| Compound | Space group | System | Method | Remark | Result |
|---|---|---|---|---|---|
| amorphous Si50Ta34La16 oxide | - | - | ML-r²SCAN with HSE06's shift | a learned potential made the glass; this method failed a lab check | predicted optical band gap E$_g$ from the Tauc plot 5.3 eV |
| Cd4Se3S | R3m | interstitial Cu | an ML model of the study of a defect (r²SCAN, against HSE06's band edges) | further charges may be stable | mid-gap defect formation energy in the most favourable chemical-potential limit 0.6 eV |
| orthorhombic perovskite-type LaInO$_3$(010) with a Ni(111) overlayer | - | - | ML-r²SCAN+rVV10 | this method failed a lab check | reversible work per unit area to separate the interface into two free surfaces 2.3 J/m² |
| film of HfS$_2$(0001) [P$\bar{3}$m1] on SrF$_2$(111) [Fm$\bar{3}$m], fit 2 | - | - | ML-r²SCAN+rVV10 with HSE06 band edges | - | valence band offset (HfS$_2$ relative to SrF$_2$) 2.6 eV |